Ga4S7SeZn2 (space group I4mm) | ML-r2SCAN+rVV10 | electron effective mass m*: 0.28 mₑ
Ti(O) alloy at 400 K | ML-r²SCAN | ΔG_seg (bulk → GB): -0.13 eV
SrZn2As2(0001) deposited on CdTe(110) | ML-r2SCAN+rVV10 (remark: this method failed a lab check) | work of separation W_sep: 0.43 J m⁻²
Sn(100) on a ZnGa2O4(001) substrate | ML-r2SCAN+rVV10 with HSE06 band edges | Schottky barrier Φ_n: 0.63 eV
Al2Sn4Zr3 (space group C2), (110) slab | an ML model of the study of adsorption in HSE06+D4 (starting from r2SCAN's structures) | HSE06-D4 E_ad of O: -1.84 eV
WC(10-10) on ZrSe2(0001) | ML-r2SCAN+rVV10 with HSE06 band edges (remark: this method failed a lab check) | Schottky barrier Φ_n: 0.42 eV
AsNi5Zn2 (space group Cmmm) | ML-r²SCAN | bulk elastic modulus: 180 GPa
S3SeZn4 (space group P-43m), lithium on the zinc site (Li_Zn) | ML-r2SCAN with HSE06 band edges (remark: further charges may be stable) | E(0/−) - E_VBM: 0.25 eV
Ba4In2MgNi7Sn2 (space group Pmn2_1) | ML-r²SCAN | Drude plasma energy ħΩ_p: 2.60 eV
BCeMoO6 (space group P2_1/c) | ML-r²SCAN (remark: without LO-TO splitting) | ω_max(Γ): 1253 cm^-1
AlAs(110)/Mg2NF(001) interface | ML-r2SCAN+rVV10 with HSE06 band edges | valence-band edge of AlAs above that of Mg2NF: 0.97 eV
WB(001) on Te(10-10) | ML-r2SCAN+rVV10 with HSE06 band edges (remark: this method failed a lab check) | Schottky barrier Φ_n: 0.22 eV
As2Ba4S (space group I-42d), (102) slab, from the bulk band edges | ML-r2SCAN+rVV10 | ionization energy: 3.18 eV
IrCu2Ga7 (space group P4/mnc), neutral Ir vacancy, Ir-rich | ML-r²SCAN | formation energy E_f: 2.31 eV
AlCoY5Zn (space group I4/mcm) | ML-r²SCAN | Drude plasma energy ħΩ_p: 1.94 eV
Ag9Al2Sr (space group I4_1/amd), (210) slab | ML-r²SCAN | WF: 3.91 eV
HfN4W2 (space group Pmc2_1), (102) slab | ML-r²SCAN | WF: 4.16 eV
Mg2Se2TeZn (space group Cmme) | ML-r2SCAN and r2SCAN+rVV10 | electronic part of the relative permittivity (ε_el): 5.01
Au2CTi2 (space group P-3m1) | ML-r²SCAN | formation energy from the elements: -0.63 eV per atom
F-terminated diamond(110) covered by YZn12 | ML-r²SCAN | interfacial energy per unit area (γ_int): -3.86 J m⁻²
Sb(0001) on a Zr-terminated CaZrO3(010) substrate | ML-r2SCAN+rVV10 with HSE06 band edges | Schottky barrier Φ_n: 3.02 eV
Pu6S3Se11W (space group R3) | ML-r2SCAN+D4 | formation energy from the elements: -1.51 eV per atom
a-Al0.46Y0.4Si0.14O1.57 | ML-r²SCAN (remark: a learned potential made the glass) | estimated gap with tail states: 4.36 eV
La12Hf3Mo4N5 (space group Pmm2), (100) surface | an ML model of the study of adsorption in HSE06 (starting from r2SCAN's structures) | HSE06-calculated hydrogen adsorption energy ΔE_H: -1.08 eV